Estimates, from a fitted model

ML-estimated melting point [kelvins]
Rb₄CuZn₂Br₁₀ = 720
Be₀.₉₉₉Tm₀.₀₀₁MoO₄ = 1300
Cs₂Mg₃ = 580
K₅CePdCl₁₂ = 680
Gd₄Zr₄Fe₂O₁₇ = 2100
Tl₂SnP₂S₆ = 820
GeNdIr = 1900
K2WCl6 = 800
Nb₀.₈₇₅₈Ta₀.₀₇₆₂B₂ = 3300
Mn₂SiO₅ = 1700
SrPt (#221) = 1700
SrAl₂S₄ = 1500
PtBr₄ = 510
InAu (P213) = 740
Li2SbI2Cl5 = 490
Rb2MgGe5O12 = 1400
MgBi = 750
Cs9Rb2Sm3CoCl22 = 940
Cs₁.₇Rb₀.₃ (#229) = 310
MgAl₄PdS₉ = 1400
Mg0.4Cd0.6O = 1800
Cs₂Ti (#62) = 550
Y₃Ge₅ = 1500
LiTe (#225) = 870